# Surrogate-model predictions for materials that may not exist (not calculations)

crystal  space group  method  result
tetragonal AuNi4(1 1 0) slab  I4/m  ML-r2SCAN meta-GGA  E_vac − EF 4.56 eV
monoclinic Pd2Li3H4  C2/m  ML-r2SCAN meta-GGA  shear modulus μ 31.9 GPa